Estimates, from a fitted model

# ML-estimated Debye temperature [kelvin]; ML-estimated highest zone-centre phonon frequency [wavenumbers]; ML-estimated bulk modulus [GPa]
SrCu₂As₁.₈Sb₀.₂ 240, 203, 64
PrRu2B2 340, 706, 164
YbHg₂Pb₂ 110, 123, 45.4
Nb₀.₈Co₀.₉₄Ni₀.₀₆Sb 360, 288, 146
Re₂Ni₃O₇ 440, 716, 191
Ce3SiBr13 150, 315, 21.8
TmAlO₃ 600, 730, 211
Mg4Sb6Pd7 230, 233, 90